Estimated by a model fitted to DFT

surrogate HSE06 hybrid DFT predicts that the Mo_Si–Cl_i center in c-Si has a binding energy (positive if they attract) (Fermi level at the conduction band's bottom) of 1.06 eV. estimated HSE06 hybrid DFT predicts that the Ag_In–Si_In center in zinc-blende InP (F-43m, No. 216) has a binding energy (positive if they attract) (Ag_In(0) + Si_In(+1) → Ag_In–Si_In(+1)) of 0.25 eV. ML-estimated HSE06 hybrid DFT predicts that the Al_Hf–B_Hf center in baddeleyite-type HfO2 has a binding energy (positive if they attract) (Al_Hf(-1) + B_Hf(-2) → Al_Hf–B_Hf(-3)) of -0.01 eV. ML-predicted HSE06 hybrid DFT gives the Ag_Ga–Al_In center in Ga1 In1 O4 Zn1 (P2/m, No. 10) (long-range-ordered alloy) a binding energy (positive if they attract) (Ag_Ga(-2) + Al_In(0) → Ag_Ga–Al_In(-2)) of 0.2 eV. ML-estimated HSE06 hybrid DFT gives the Be_Zr–Na_i center in ordered Hf0.5Zr0.5O2 (Pc, No. 7) (long-range-ordered alloy) a binding energy (positive if they attract) (Be_Zr(-1) + Na_i(+1) → Be_Zr–Na_i(0)) of 1.22 eV. ML-estimated r2SCAN meta-GGA gives Y diffusing interstitially in O4 Si1 Zr1 (I41/amd, No. 141) (zircon-type, q = +3) a migration barrier of 0.67 eV. ML-predicted HSE06 hybrid DFT predicts that Cd on Zr's site next to Sr on Zr's site in monoclinic ZrO2 (P21/c) (remark: shallow levels aren't counted) has a transition level above valence band (0/-1) of 1.06 eV. ML-HSE06 hybrid DFT gives interstitial F next to interstitial Si in 3C-SiC (F-43m) a binding energy (positive if they attract) (between neutral defects) of 3.57 eV. ML-predicted HSE06 hybrid DFT gives K on Zn's site next to Si on Zn's site in wurtzite ZnO (P63mc) a binding energy (positive if they attract) (Fermi level at the valence band's top) of 0.8 eV. estimated HSE06 hybrid DFT predicts that the Mo_Al–Fe_i center in α-Al2O3 has a binding energy (positive if they attract) (Mo_Al(+3) + Fe_i(+3) → Mo_Al–Fe_i(+6)) of -2.92 eV. ML-HSE06 hybrid DFT predicts that Hf on Sn's site next to N on O's site in rutile SnO2 (P42/mnm) has a binding energy (positive if they attract) (Hf_Sn(0) + N_O(+5) → Hf_Sn–N_O(+5)) of 0.53 eV. ML-predicted r2SCAN meta-GGA gives Hf diffusing interstitially in Ga2 O3 (C2/m, No. 12) (β-phase, q = +2) a migration barrier of 1.88 eV. ML-estimated HSE06 hybrid DFT gives the V_Mo–Ni_i center in 2H-MoS2 (P63/mmc, No. 194) a binding energy (positive if they attract) (v_Mo(-2) + Ni_i(0) → v_Mo–Ni_i(-2)) of 1.9 eV. ML-estimated HSE06 hybrid DFT gives the Hf_Ge–O_i center in diamond-cubic Ge a binding energy (positive if they attract) (between neutral defects) of 0.59 eV. estimated r2SCAN meta-GGA gives Ag diffusing interstitially in O2 Si1 (P3221, No. 154) (α-quartz, q = +2) a migration barrier of 0.18 eV. ML-estimated HSE06 hybrid DFT predicts that the Hf_Ga–Cu_i center in wurtzite GaN (P63mc, No. 186) has a binding energy (positive if they attract) (between neutral defects) of 1.18 eV.